Approximate values: calculated results with some random noise added.

As for the O interstitial at the interface between GaAs and the Ge(110) substrate (sheet concentration of 1.46×10¹⁴ atoms/cm²), the E(impurity at interface) − E(impurity in bulk Ge) with approximate HSE06 comes out at -0.21 eV.
Note that the approximate r²SCAN migration barrier for 3D percolation for migration of the Mn interstitial in ordered zincblende Si0.5Ge0.5 (q=0, unpaired electrons: 3) is about 0.6 eV.
Q: What is the approximate HSE06 migration barrier for 3D percolation for Cr migration by the interstitial mechanism in SiC (F-43m, 3C, charge +1, unpaired electrons: 5)? A: about 3.64 eV.
Modelling a vacant Zr site adjacent to a H interstitial in ordered Hf0.5Zr0.5O2 (Pc, no. 7, ordered alloy) with approximate HSE06, one finds that the metastable (−2/−3) defect level above the top of the valence band is about 1.00 eV.
Our approximate HSE06 estimate of the energy with respect to the main interfacial site when replacing Ge in the first atomic layer of germanium for Tl replacing Ge or Si at the interface between Ge and the Si(110) substrate (sheet concentration of 1.59×10¹⁴ atoms/cm²) is 0.0 eV.
Approximate r2SCAN+rVV10 with HSE06 band edges | InOBr on GaS | conduction band step from the bottom layer to the top layer | -0.6 eV
Checked the approximate HSE06 (VASP, unrelaxed, k points: 2) segregation energy relative to the bulk for substitutional P on Si site 3 (4 Ti and 2 Si neighbors) in layer 1 of the a-Ti0.50(Si,Ge)0.50/Si0.5Ge0.5 interface (sample 6) and got -1.46 eV.
Note on a substitutional In dopant adjacent to a substitutional N dopant in silicon (Si): pairing energy (neutral pair from neutral constituents, positive if bound) with approximate HSE06 is about 1.81 eV.
For a S atom occupying an O lattice site adjacent to a vacant O site in quartz (silicon dioxide) (P3221, no. 154) (remark: S_O–v_O(+2) has rearranged away from the named sites; S_O–v_O(+2) may not be converged), we find the approximate HSE06 metastable (+2/+1) defect level below the bottom of the conduction band to be 3.82 eV.
